Neural-network predictions for materials that may not exist (not calculations)

At the ML-RPBE level, the CaCo₆Ti₄ (202̄1) surface [P6̄m2] shows a ΔE_S (RPBE) of -3.0 eV.

According to ML-DFT-r2SCAN, the Mo₅N₂ (110) surface [C2/c] has a r²SCAN adsorption energy of H of -0.9 eV.

At the ML-RPBE level, the HfMnGa₂ (102) surface [P4/mmm] shows a ΔE_O (RPBE) of -1.5 eV.

According to ML-RPBE, the OsScZn₆ (111) surface [Fm3̄m] has a ΔE_ads(OH) at the RPBE level of -1.0 eV.

At the ML-RPBE level, the (100) surface of Ru5OAl6 [Immm] shows a ΔE_H (RPBE) of -0.5 eV.

According to ML-RPBE, the VMg₂ (102) surface [Pnma] has a ΔE_ads(COOH) at the RPBE level of -1.5 eV.

At the ML model of the study of adsorption in HSE06 (starting from r²SCAN's structures) level, the AuCu₃Se₄ (102) surface [I4̄2m] shows a HSE06 ΔE_ads(H) of -0.3 eV.

At the ML model of the study of adsorption in HSE06 (starting from r²SCAN's structures) level, the BeNbO₄ (11̄0) surface [P1̄] shows an E_ads of OH (HSE06) of 1.5 eV.

According to ML-RPBE, the Ca₃SrGe₂ (101̄0) surface [P6̄2m] has a ΔE_N (RPBE) of -0.4 eV.

According to an ML model of the study of adsorption in HSE06+D4 (starting from r²SCAN's structures), the (10-10) surface of Y5Ti3Sn3Bi4 [P-3] has an energy change on sulfur adsorption using the HSE06 hybrid functional with Grimme's D4 dispersion of -3.3 eV.

According to ML-DFT-r2SCAN, the SrAsO₃ (101) surface [P1] has an energy of adsorption of H₂O (r²SCAN meta-GGA) of -0.9 eV.

According to an ML model of the study of adsorption in HSE06+D4 (starting from r²SCAN's structures), the hafnium oxide (111̄) surface [P2₁/c] has an energy change on fluorine adsorption using the HSE06 hybrid functional with Grimme's D4 dispersion of 1.1 eV.

According to ML-RPBE, the (101̄2) face of Dy₂O₂(CN₂) [P3̄m1] has a ΔE_O (RPBE) of 2.3 eV.

According to ML-DFT-r2SCAN, the YbCo₆Cu₉Te₆Se₈ (103) surface [P4mm] has an energy of adsorption of OH (r²SCAN meta-GGA) of -0.2 eV.

At the ML model of the study of adsorption in HSE06+D4 (starting from r²SCAN's structures) level, the Y₃Ge₂Au (201̄) surface [P2₁/c] shows an energy change on oxygen adsorption using the HSE06 hybrid functional with Grimme's D4 dispersion of -2.2 eV.

At the ML-DFT-r2SCAN level, the Zr₃Nb₃Mo₃Pt₈ (112̄2) surface [P31m] shows a r²SCAN adsorption energy of O of -2.5 eV.